Values estimated by a neural network for known or invented materials (not calculations).

Crystal  Symmetry  Method  Remark  top zone-centre optical mode [1/cm]
ZnBeS2  Pna2_1  ML-r2SCAN  without LO-TO splitting  574
RbEuSb  P4/nmm  ML-r2SCAN  without LO-TO splitting  143